Surrogate-model predictions

monoclinic HfO2, vacancy of O next to interstitial Mn | ML-HSE06 | binding energy (positive if they attract) (Fermi level at the host's own trapped hole's level) -1.87 eV
zinc-blende GaP, complex of Zr replacing a Ga atom and a N_i interstitial | estimated HSE06 (remark: shallow levels aren't counted) | energy of the +1/0 transition above the valence band top 0.41 eV
wurtzite AlN, Sb interstitial in the +3 charge state | ML-r2SCAN | migration energy 2.13 eV
α-Al2O3, nearest-neighbour configuration of one La atom in place of a host Al atom and the Li-on-Al substitution | ML-estimated HSE06 | binding energy (positive if they attract) (Fermi level at mid-gap) 0.29 eV